Neural-network predictions (not simulated directly).

ML-r2SCAN run on intermetallic MgAl2Bi2 (10-14) (space group R-3m) finished: surface formation energy = 0.3 J m-2
ML-r2SCAN+rVV10 run on Sn13H20O2 (space group Cc) finished: rigidity modulus = 6 GPa
ML-r2SCAN run on Ti3PtN (space group Cmcm), neutral N vacancy, N-rich finished: E_form = 4.7 eV
ML-r2SCAN+rVV10 run on monolayer Sb2Te3 in contact with Ag (100) finished: work of separation without relaxation = 0.9 J m-2
ML-HSE06 run on lanthanum yttrium carbide (La3YC3) (space group Pbam), (100) slab, from the bulk band edges finished: VBM depth below vacuum = 2.7 eV
ML-r2SCAN+rVV10 run on potassium sodium zirconium selenide (KNa3Zr2Se6) (space group C2/m) finished: m_e* = 1.1 m_0
ML-r2SCAN+rVV10, without spin-orbit coupling, over all directions run on thallium plutonium hafnium sulfide (Tl3Pu3HfS8) (space group R-3m) finished: m_e* = 7 m_0
ML-r2SCAN+rVV10 run on Sm3Co2Te18Au5 (space group C2/m) finished: E_form = -0.5 eV/atom
ML-HSE06 run on corundum-type Mg4Nb2O9, W at the Nb position (WNb) (remark: further charges may be stable) finished: (+1/0) thermodynamic transition level above the valence band edge = 4.1 eV
ML-r2SCAN+rVV10 run on Si0.52La0.39Al0.09O1.76 glass (remark: a learned potential made the glass) finished: mass density (ρ) = 4.2 g/cm3
ML-r2SCAN with HSE06 band edges run on YIr/diamond (001) contact (remark: this method failed a lab check) finished: Φ_Bn = 4.5 eV
ML-r2SCAN run on intermetallic Ca5Mg4Ag (space group P4/mmm) finished: rigidity modulus = 15 GPa